Rough figures, taken from calculations and perturbed at random

[approximate r2SCAN] hafnon, HfSiO4, +2 state of Zn_int: kinetic barrier to long-range diffusion (along [0 0 1]) = 0.32 eV